Estimates, from a fitted model

# ML-estimated fundamental band gap [eV]; ML-estimated average atomic volume [Å³ per atom]; ML-estimated bulk modulus [gigapascals]; ML-estimated highest optical mode frequency [cm-1]; ML-estimated Young modulus [GPa]
Gd2O4Yb, 3.2 15.1 130 589 152
Li3Al0.96In0.04N2, 3.8 9.0 100 765 192
Br6H4NP, 3.3 22 10 1995 12.5
B2Ir2MnO11Pb4, 1.6 13.4 80 1149 85
N2NdOTa, 2.0 12.8 200 855 306
RbCr0.05Al0.95As2O7 (P-1), 4.3 14.1 60 1036 94
Cu2ZrSeS2, 1.1 19.5 54 351 66
KGaS2, 3.7 25 31 394 37.4